According to an ML model of a dielectric-dependent hybrid with spin–orbit coupling, La0.5Bi0.5LuO3/K0.5Ag0.5TaO3 on a (001) LaAl0.25Y0.75O3 substrate (remark: this method failed a lab check) has a hole barrier from the first layer into the second of 0.6 eV. According to ML-DFT-HSE06, GaNH3PO4 [#143] has an estimated band gap of 6.4 eV.